Estimates, from a fitted model

# ML-estimated band gap E_g [electronvolts]; ML-estimated room-temperature thermal conductivity [W/(cm K)]
CsPd2ICl2 is 1.44 0.0195
KY₀.₂Sc₀.₈Se₂O₆ is 5.14 0.0172
Zn₀.₁Mn₀.₉Ga₂Se₄ is 2.53 0.0269
CuIn₃Tl₂O₆ is 1.99 0.0216
Pb₂HgCdCu₄S₈ is 0.94 0.0150
Zn0.43Cd0.57S (space group P63mc) is 2.83 0.057
CsPbBr₀.₂₁Cl₂.₇₉ is 2.91 0.00367
YSr₃Sb₃O₁₂ (space group R3̄m, #166) is 4.37 0.0177